Approximate values from a learned model

When YInS3 in Cmc21 is calculated with ML-rev-vdW-DF2, the estimated E_gap is 1.9 eV.
When In in Ag at 600 K is calculated with ML-r2SCAN meta-GGA, the grain boundary segregation free energy is -0.1 eV.
We ran an ML model of a dielectric-dependent hybrid with spin–orbit coupling on the interface of KNbO3 with PbZrO3 (substrate: PbZrO3(001)) (remark: this method failed a lab check) and found that its valence band offset Ev(KNbO3) − Ev(PbZrO3) is -0.4 eV.
When VFe6Al5 in C2/m is calculated with ML-r2SCAN meta-GGA, the plasma frequency is 1.9 eV.